According to ML-r2SCAN+rVV10, Au(111) deposited on SrO(110) (remark: this method failed a lab check) has an interfacial work of separation of 1.19 J m⁻².

At the ML-r2SCAN+rVV10 level, Pnma PtSi(101) on R-3c Al2O3(0001) (remark: this method failed a lab check) shows an interfacial work of separation of 1.21 J m⁻².

At the ML-r2SCAN with HSE06 band edges level, YPt2 on AlGaN2(000-1) (remark: this method failed a lab check) shows a Schottky barrier height for electrons of 1.37 eV.

According to ML-r²SCAN, the (021) surface of Mo3VNi2 (Fmm2) has a surface energy σ of 2.97 J m⁻².